Surrogate-model predictions

Calculations on Pm-3m TbZn(110) on Fm-3m KI(100) with ML-predicted r²SCAN+rVV10 (remark: this method failed a lab check: work of separation) yield a work per unit area to separate the interface into two free surfaces of 0.5 J/m². Calculations on Ca(111) on a rutile-structured GeO2(101) substrate with ML-predicted r²SCAN+rVV10 (remark: this method failed a lab check: a work of adhesion's change between two substrates) yield a reversible work per unit area to separate the interface into two free surfaces of 3.83 J/m². Calculations on the MAX-phase Ti2GaN(0001)/hexagonal YCu5(0001) interface with ML-predicted r²SCAN+rVV10 yield a work per unit area to separate the interface into two free surfaces of 4.58 J/m². Calculations on the triclinic Nb2Se9(010)/trigonal SrZn2As2(10-11) interface with ML-predicted r²SCAN+rVV10 yield a work per unit area to separate the interface into two free surfaces of 0.46 J/m². With ML-predicted r²SCAN+rVV10, we obtain for the hexagonal FeSn(0001)/AlB2-type ThNi2(0001) interface a work per unit area to separate the interface into two free surfaces of 3.78 J/m². With ML-predicted r²SCAN+rVV10, we obtain for the tetragonal Sn(100)/hexagonal MnBi(10-10) interface a work per unit area to separate the interface into two free surfaces of 0.92 J/m². Calculations on P63/mmc MoSe2(0001) on P-4m2 AlGaAs2(001) [zincblende (100)] with ML-predicted r²SCAN+rVV10 yield a work per unit area to separate the interface into two free surfaces of 0.31 J/m². Calculations on P-31m Ta2N(0001) on Cmcm TlI(010) with ML-predicted r²SCAN+rVV10 (remark: this method failed a lab check: work of separation) yield a work per unit area to separate the interface into two free surfaces of 1.19 J/m². Calculations on I4/mmm TaNi2(001) on Fm-3m NaCl(110) with ML-predicted r²SCAN+rVV10 (remark: this method failed a lab check: work of separation) yield a work per unit area to separate the interface into two free surfaces of 0.68 J/m². With ML-predicted r²SCAN+rVV10, we obtain for the body-centered tetragonal In(101)/tetragonal CdSnP2(101) interface (remark: this method failed a lab check: work of separation) a work per unit area to separate the interface into two free surfaces of 1.04 J/m². Calculations on the cubic SrS(100)/rhombohedral CuRhO2(10-11) interface with ML-predicted r²SCAN+rVV10 yield a work per unit area to separate the interface into two free surfaces of 0.97 J/m². With ML-predicted r²SCAN+rVV10, we obtain for the cubic CaF2(111)/TiSi2-type RuAl2(111) interface a work per unit area to separate the interface into two free surfaces of 0.57 J/m². Calculations on the cubic LiI(100)/cubic NaBr(100) interface with ML-predicted r²SCAN+rVV10 yield a work per unit area to separate the interface into two free surfaces of 0.42 J/m². With ML-predicted r²SCAN+rVV10, we obtain for the tetragonal BiOI(001)/matlockite-type PbBrF(001) interface a work per unit area to separate the interface into two free surfaces of 0.33 J/m². Calculations on the hexagonal Ti2InN(0001)/C49 ZrSi2(010) interface with ML-predicted r²SCAN+rVV10 yield a work per unit area to separate the interface into two free surfaces of 5.32 J/m². Calculations on Im-3m Fe(100) on Pmmn Cu3Sn(001) with ML-predicted r²SCAN+rVV10 yield a work per unit area to separate the interface into two free surfaces of 2.84 J/m². Calculations on the face-centered cubic Ag(111)/cubic MgS(100) interface with ML-predicted r²SCAN+rVV10 (remark: this method failed a lab check: work of separation) yield a work per unit area to separate the interface into two free surfaces of 0.67 J/m². With ML-predicted r²SCAN+rVV10, we obtain for the orthorhombic Cu3Sn(001)/rhombohedral RbErS2(10-14) interface (remark: this method failed a lab check: work of separation) a work per unit area to separate the interface into two free surfaces of 0.65 J/m². Calculations on Ta(110) on Ga2O3(0001) (corundum structure) with ML-predicted r²SCAN+rVV10 (remark: this method failed a lab check: a work of adhesion's change between two substrates) yield a reversible work per unit area to separate the interface into two free surfaces of 1.93 J/m². With ML-predicted r²SCAN+rVV10, we obtain for the hexagonal InGaO3(10-12)/cubic YNiBi(100) interface a work per unit area to separate the interface into two free surfaces of 2.19 J/m². Calculations on the hexagonal Ru7B3(0001)/fluorite-type DyH2(111) interface with ML-predicted r²SCAN+rVV10 yield a work per unit area to separate the interface into two free surfaces of 3.49 J/m². Calculations on the cubic LaNi2(111)/cubic BaF2(111) interface with ML-predicted r²SCAN+rVV10 (remark: this method failed a lab check: work of separation) yield a work per unit area to separate the interface into two free surfaces of 0.7 J/m². With ML-predicted r²SCAN+rVV10, we obtain for the hexagonal ZrNi3(10-10)/γ′-Cu3Al(021) interface a work per unit area to separate the interface into two free surfaces of 4.23 J/m². With ML-predicted r²SCAN+rVV10, we obtain for TiAl(101) on a Ti-ended Ti3SiC2(0001) substrate (remark: this method has passed no lab check, and failed one on pairs that react) a reversible work per unit area to separate the interface into two free surfaces of 3.94 J/m². Calculations on the cubic Nb3Sn(111)/fluorite-type PrH2(111) interface with ML-predicted r²SCAN+rVV10 yield a work per unit area to separate the interface into two free surfaces of 2.16 J/m². Calculations on the hexagonal Co(0001)/hexagonal Ti(10-10) interface with ML-predicted r²SCAN+rVV10 yield a work per unit area to separate the interface into two free surfaces of 4.91 J/m². Calculations on Cmcm ScGe(001) on Fm-3m Co2MnSn(111) with ML-predicted r²SCAN+rVV10 yield a work per unit area to separate the interface into two free surfaces of 3.53 J/m². Calculations on the orthorhombic LaAsTe(100)/cubic NaCl(110) interface with ML-predicted r²SCAN+rVV10 yield a work per unit area to separate the interface into two free surfaces of 0.45 J/m². Calculations on the paraelectric BaAl2O4(0001)/hexagonal BeO(10-10) interface with ML-predicted r²SCAN+rVV10 yield a work per unit area to separate the interface into two free surfaces of 2.15 J/m². With ML-predicted r²SCAN+rVV10, we obtain for the α-MoGe2(001)/bcc Cr(100) interface a work per unit area to separate the interface into two free surfaces of 3.85 J/m². Calculations on TiAl(101) on a CaMoO4(112) substrate with ML-predicted r²SCAN+rVV10 (remark: this method failed a lab check: a work of adhesion's change between two substrates) yield a reversible work per unit area to separate the interface into two free surfaces of 1.75 J/m². With ML-predicted r²SCAN+rVV10, we obtain for the cubic LaB6(111)/orthorhombic Ni3B(010) interface a work per unit area to separate the interface into two free surfaces of 3.52 J/m².